Rough figures, taken from calculations and perturbed at random

According to approximate HSE06, Sn on Hf's site next to W on Hf's site in monoclinic HfO2 has a binding energy (positive if they attract) (Sn_Hf(-2) + W_Hf(0) → Sn_Hf–W_Hf(-2)) of 0.15 eV.
According to approximate HSE06, diffusion of interstitial vanadium in 4H-SiC (neutral, unpaired electrons: 1) (remark: The lowest form's or the saddle's largest moves, in the smaller cell and then in HSE06, add up to over 0.8 Å, so HSE06's value is less sure) has a migration energy barrier E_m parallel to the (0 0 1) plane of 3.28 eV.